ML estimates (not first-principles results):

formula, symmetry, theory, ε2 at 1.25 eV excluding the intraband (Drude) term
Cu₃Au₄Al, "Pmma, no. 51", ML-r²SCAN, 12.6
CsRuIr₂As₃, "C2, no. 5", ML-r²SCAN, 11.3
BaTi₃NbFe₃CoRu, "P3, no. 143", ML-r²SCAN, 31.4
Ti₆Re₅Sn, "Immm, no. 71", ML-r²SCAN, 28.9
Hf₃MnIr₂, "C2/m, no. 12", ML-r²SCAN, 26.5
Mg₈Al₂Au, "C2/m, no. 12", ML-r²SCAN, 51.6
ZrOsPd₂, "Fmmm, no. 69", ML-r²SCAN, 28.8
Au₄InAsSb₂, "I4/mmm, no. 139", ML-r²SCAN, 36.8
Cr₃GaC, "Pm3̄m, no. 221", ML-r²SCAN, 17.8
LaMgZr₂Co₄Ni₄Sn₂, "R3̄m, no. 166", ML-r²SCAN, 32.3
LiSb₂TeSe₃, "R3̄m, no. 166", ML-r²SCAN+rVV10, 3.07
DyLuIrAu, "F4̄3m, no. 216", ML-r²SCAN, 12.5
Ca₈Pd₂Ag, "Cm, no. 8", ML-r²SCAN, 19.2
Pd2Ga, Pnma, ML-r²SCAN, 28.8
Ni₃Ag₂Au₃, "Immm, no. 71", ML-r²SCAN, 29.7
Sc8In50CuSn10, C2/m, ML-r²SCAN, 59.6
ordered BaAu₂Ge₀.₅Si₁.₅, "R3̄m, no. 166", ML-r²SCAN, 20.9
TeY₂GaC, "P4/mmm, no. 123", ML-r²SCAN, 13.2
La₅GeSe₄, "I4/m, no. 87", ML-r²SCAN+rVV10, 1.73
MnFeBa, "I4mm, no. 107", ML-r²SCAN, 20.4
Ti₂Rh₃Al, "P3̄m1, no. 164", ML-r²SCAN, 21.6
Hf₄InC₃, "P6₃/mmc, no. 194", ML-r²SCAN, 21.0
YSc₄Ag₅, "P4/mmm, no. 123", ML-r²SCAN, 8.1
Nb14CuPt, Cmmm, ML-r²SCAN, 45.0
Mg₂CoPt, "I4/mmm, no. 139", ML-r²SCAN, 34.8
Zr₂Sc₂ZnSn, "P4mm, no. 99", ML-r²SCAN, 27.6
YCuZn₃, "I4mm, no. 107", ML-r²SCAN, 17.7
Pt₆CuPb, "Fm3̄m, no. 225", ML-r²SCAN, 43.4
Mg₂IrSi₂, "C2/m, no. 12", ML-r²SCAN, 20.1
RhTaSb₂, "Pm, no. 6", ML-r²SCAN, 21.5
ZrRuZn₄, "F4̄3m, no. 216", ML-r²SCAN, 22.6
Ca4HSi3, Pmm2, ML-r²SCAN, 6.8